## Bi2Au2Ag3 (space group C2/m, monoclinic)
ML-r²SCAN results
shear modulus: 14.6 GPa

## TaTiTbN4 (space group P4/nmm, tetragonal)
ML-PBEsol results
shear modulus: 106 GPa

## Mg4Ba3Y2 (space group P-3m1, trigonal)
ML-r²SCAN results
shear modulus: 12.2 GPa

## NbMoC (space group I41md)
ML-r²SCAN results
shear modulus: 136 GPa

## Tl5Te2I (space group I4/mcm, tetragonal)
ML-r²SCAN+rVV10 results
shear modulus: 12.4 GPa

## Sn4Ag4Sr3 (space group Immm, orthorhombic)
ML-r²SCAN results
shear modulus: 23.7 GPa

## In5As3P2 (space group Cmc21)
ML-r²SCAN results
shear modulus: 30.6 GPa

## AgPd4Ca (space group F-43m, cubic)
ML-r²SCAN results
shear modulus: 44.1 GPa

## MgBe2Cd4HgTe8 (space group P21/c)
ML-r²SCAN+rVV10 results
shear modulus: 16.8 GPa

## Pd3Cu2Ba (space group Cmcm, orthorhombic)
ML-r²SCAN+rVV10 results
shear modulus: 36.1 GPa

## LiH2As3O9 (space group P21/c)
ML-r²SCAN results
shear modulus: 25.3 GPa

## ThFe3Ga2 (space group Cmmm)
ML-r²SCAN results
shear modulus: 58 GPa

## PtMnSc9MgO18 (space group P-31c, trigonal)
ML-r²SCAN results
shear modulus: 72 GPa

## Y5RuSb2 (space group Pnma)
ML-r²SCAN+rVV10 results
shear modulus: 37.4 GPa

## CrZrLa (space group P-3m1, trigonal)
ML-r²SCAN results
shear modulus: 21.8 GPa

## Fe8ZnCa7As16O44 (space group Pm, monoclinic)
ML-r²SCAN+U results
shear modulus: 32.3 GPa

## Pb5Cr6V9C10 (space group P6_3/mmc, hexagonal)
ML-r²SCAN results
shear modulus: 60 GPa

## Zr6IrAu (space group I4/mmm)
ML-r²SCAN results
shear modulus: 50 GPa

## Pd32Cu40NbTa7 (space group P-3m1, trigonal)
ML-r²SCAN results
shear modulus: 60 GPa

## AgHoBa6 (space group R-3, rhombohedral)
ML-r²SCAN results
shear modulus: 6.1 GPa

## TiC2N4 (space group Pn-3m, cubic)
ML-r²SCAN results
shear modulus: 23.5 GPa

## BiPbSrSb (space group I4/mmm, tetragonal)
ML-r²SCAN+rVV10 results
shear modulus: 19.2 GPa

## BiMgY (space group P6_3mc, hexagonal)
ML-r²SCAN results
shear modulus: 29.3 GPa

## NiGe3O8 (space group C2, monoclinic)
ML-r²SCAN+U results
shear modulus: 52 GPa